Estimated by a model fitted to DFT

crystal, theory, remark, work of separation W_sep [J/m^2]
I4/mmm Ca4As2O(001) on I-42d CuBS2(101), ML-predicted r2SCAN+rVV10, -, 1.4
rock-salt InTe(110)/monoclinic Lu2WO6(001), ML-predicted r2SCAN+rVV10, this method failed a lab check: work of separation, 0.78
hexagonal TiB2(10-12)/B27-TiB(001), ML-predicted r2SCAN+rVV10, -, 6.71
NiAs-type RhTe(10-11)/orthorhombic Ca2SiO4(100), ML-predicted r2SCAN+rVV10, this method failed a lab check: work of separation, 0.57